At the ML-r2SCAN level, InAlTaHf2O9 in P2_1/c shows a predicted energy gap of 1.73 eV. According to ML-PBEsol, the yttrium silver antimonide YAgSb2 in P4/nmm has a predicted energy gap of 0.00 eV.